Ir (100)/ML Bi2Se3; ML-r²SCAN+rVV10; Wad (unrelaxed): 3.3 J/m^2
Ag1 C2 Hf3 [P6_3/mmc], carbon vacancy diffusion, path: the easiest; ML-r²SCAN on a learned potential's paths; migration barrier: 3.1 eV
film of Cu3Ir on a-HfO2; ML-DFT-r2SCAN (remark: a learned potential made the glass; this method failed a lab check); metal gate effective work function: 4.2 eV
Pt2AsO6 [P42/mnm], O migration by the vacancy mechanism, path: the easiest; ML-r²SCAN on a learned potential's paths; migration barrier: 2.0 eV
a-In0.51P0.49Ox; ML-r²SCAN+rVV10 (remark: a learned potential made the glass); E_form: -2.2 eV/atom
Al4 Co5 K2 Si5 Sr1 [P4/mmm]; ML-DFT-r2SCAN; predicted band gap: 0.0 eV
a-Si0.55Sr0.4La0.05Ox; ML-DFT-r2SCAN (remark: a learned potential made the glass); E_form: -3.2 eV/atom
a-Ge–Te–S (6 at.% Ge, 17 at.% Te and 77 at.% S); ML-DFT-r2SCAN (remark: a learned potential made the glass); static relative permittivity: 9
ordered GdGa0.875Al0.125O3 [P-1]; ML-DFT-HSE06; electronic dielectric constant: 4.1
K1 Nb1 O6 Te1 [Ima2]; ML-DFT-r2SCAN; predicted band gap: 3.2 eV
IrO2/InGaAs2 (001); ML-DFT-r2SCAN; interfacial energy: -1.3 J/m^2
C1 K1 N1 O1(001) surface [P2_1/m], from the bulk band edges; ML-r²SCAN+rVV10; ionisation energy: 5.9 eV